SrLi2S2 in Pnma, (011) face, from the bulk band edges by ML-HSE06 → ionization energy 5.05 eV
Rh2ZnIn5 in P4_2/m, (001) face by ML-r2SCAN → surface energy per unit area 0.99 J/m2
cubic double perovskite Ba2YbTaO6, (211) face by ML-r2SCAN → surface energy per unit area 1.36 J/m2
Ti2Ga contact on AlGaN2 (0001) by ML-r2SCAN → interfacial energy -0.62 J/m2
SnGa2Se2S2 in Cccm by ML-r²SCAN+rVV10 → hole mass 0.68 mₑ
PbZrxSn1−xO3 (x = 0.25)/PbTiO3, strained to KTaO3 (001) by an ML model of a dielectric-dependent hybrid+SOC (remark: this method failed a lab check) → CBO (PbTiO3 − PbZr0.25Sn0.75O3) -0.43 eV
Sr2InO4 in I4/mmm, (102) surface by ML-r2SCAN → vacuum work function 4.79 eV
AcMgFe in I4/mmm by ML-PBEsol → predicted energy gap 0.00 eV
Sr3AlP3 in Pnma, (100) face by ML-RPBE → RPBE-calculated carbon adsorption energy ΔE_C* 3.83 eV
SrHfRu2 in P4/mmm, (001) surface by ML-r2SCAN → surface energy per unit area 0.57 J/m2
CoRh5Ca2Bi2Cu4 in C2 by ML-PBEsol → formation energy from the elements -0.16 eV/atom
Sc6PtCu2 in Immm by ML-r2SCAN → ωp 1.61 eV
Mn2Mg7N9 in Fm-3m, V_N (q = 0) defect, N-rich conditions by ML-r2SCAN → energy of formation -0.25 eV
C7H8KNO3 in P2_1/c, absolute temperature 300 K by ML-r2SCAN → monoisotopic lattice thermal conductivity 1.11 W m-1 K-1
Li3Cu4 in Immm, (017) face by ML-r²SCAN+rVV10 → vacuum work function 3.38 eV
monoclinic LaNbO4 (22-1) deposited on cubic SrMg (111) by ML-r²SCAN+rVV10 (remark: this method failed a lab check) → ideal work of separation (W_sep) 1.31 J/m2
YNi3 contact on AlAs (001) by ML-r2SCAN → interfacial energy 0.04 J/m2
CrB on CdZnTe2(001) by ML-r2SCAN → interfacial energy 2.25 J/m2
Li3Zn2Be2Al3S10 in P1 by ML-r²SCAN, averaged at 300 K, over all directions → avg. mh* 1.57 mₑ
amorphous (ZnO)0.662(In2O3)0.25(SnO2)0.088 by ML-r²SCAN+rVV10 (remark: a learned potential made the glass) → elastic modulus 103 GPa
Sr2Pd2Si in Fdd2 by ML-r2SCAN → modulus of rigidity (G) 24.9 GPa
FeRu/ZrO2 gate stack by ML-r2SCAN (remark: a learned potential made the glass) → unrelaxed W_sep 2.12 J/m2
Pb3O2(SeO4) in P21/m by ML-r²SCAN and r²SCAN+rVV10 → εs 19.7
LiCuAl2S4 in I-42m by ML-HSE06 → predicted energy gap 3.27 eV
Hg4PoTe3 in P-43m by ML-r²SCAN+rVV10 → modulus of rigidity (G) 11.7 GPa
DyTaCu2 in P6_3/mmc, (20-21) face by ML-r2SCAN → surface energy per unit area 1.66 J/m2
SrYZnRuO6 in F-43m by ML-r2SCAN → predicted energy gap 1.05 eV
Cs3NpPu2Se6 in C2/m by ML-r²SCAN+rVV10 → electron effective mass m* 11.5 mₑ
amorphous HfO2-PbO (34 mol% PbO, balance HfO2) by ML-r²SCAN+rVV10 (remark: a learned potential made the glass) → density (d) 8.96 g cm⁻³
Mg3Hg3Sb2As4 in R-3 by ML-HSEsol (remark: without LO-TO splitting) → highest Γ-point phonon frequency 267 cm-1
PdTe on AlGaN2(0001) by ML-r²SCAN with HSE06 band edges (remark: this method failed a lab check) → φBn 1.33 eV
CaAg6Ge2 in P4/mmm by ML-r2SCAN → formation energy from the elements -0.15 eV/atom